Within ML-r²SCAN, DyCuW2O8 [P2/c] is found to have a calculated density of 8.21 g/cm3.

monoclinic Na₂CsYBr₆ [C2] was studied in ML-r2SCAN+rVV10, where its calculated density equals 3.47 g/cm3.

cubic AgHf₄Y₈ [F-43m] was studied in ML-r²SCAN, where its calculated density equals 7.00 g/cm3.

TaTi2MnAl2Mo2 [F-43m] was studied in ML-r²SCAN, where its calculated density equals 7.68 g/cm3.